# Machine-learning estimates for materials that may not exist

ML-r2SCAN+rVV10 run on CaK2NpS8Sb3 in P2/c finished: estimated band gap = 0.79 eV
ML-DFT-r2SCAN run on Bi12Nb3VO28 in C2/m finished: estimated band gap = 2.27 eV
ML-r2SCAN+U run on K4MnO8Zn3 in P-1 finished: estimated band gap = 0.32 eV
ML-DFT-r2SCAN run on Be2ClGe2 in P63/mmc finished: estimated band gap = 0.00 eV
ML-r2SCAN+rVV10 run on F6H4La12 in C2/c finished: estimated band gap = 0.00 eV
ML-r2SCAN+U run on Nb2O49TiV24 in P4mm finished: estimated band gap = 0.20 eV
ML-r2SCAN+rVV10 run on Cl4F2GeK2 in C2/m finished: estimated band gap = 3.80 eV
ML-DFT-r2SCAN run on Cu3O7Si2 in I4/m finished: estimated band gap = 1.38 eV
ML-r2SCAN+U+rVV10 run on B8O21Se3W4 in P-1 finished: estimated band gap = 1.03 eV
ML-r2SCAN+rVV10 run on AgB8P8Si15 in C2 finished: estimated band gap = 0.00 eV
ML-r2SCAN+U run on Ac3BaO12Ti2Tm2 in Amm2 (remark: 4f levels left out) finished: estimated band gap = 0.60 eV
ML-DFT-r2SCAN run on B2NiSi in P42/mmc finished: estimated band gap = 0.00 eV
ML-DFT-r2SCAN run on Rb2B2Mn3O12 in P213 finished: estimated band gap = 0.00 eV
ML-DFT-r2SCAN run on GeInNi in P4/nmm finished: estimated band gap = 0.00 eV
ML-r2SCAN+U run on BFeO4Sr in Pnma finished: estimated band gap = 2.41 eV
ML-DFT-r2SCAN run on Al8N in P63/mmc finished: estimated band gap = 0.00 eV